Machine-learning estimates, not calculations

| compound | method | remark | work of separation [J/m²] |
|---|---|---|---|
| PdGa(110) (P213) on chrome carbide (100) (Pnma) | ML-estimated r2SCAN+rVV10 | - | 3.3 |
| platinum(110) (Fm-3m) on silver hexafluoroantimonate (110) (Ia-3) | ML-estimated r2SCAN+rVV10 | this method failed a lab check: work of separation | 1 |
| silver subfluoride (10-10) (P-3m1) on tantalum pentoxide (100) (C2/c) | ML-estimated r2SCAN+rVV10 | this method failed a lab check: work of separation | 1.2 |
| hafnium dodecaboride (100) (Fm-3m) on antimony telluride (0001) (R-3m) | ML-estimated r2SCAN+rVV10 | this method failed a lab check: work of separation | 0.8 |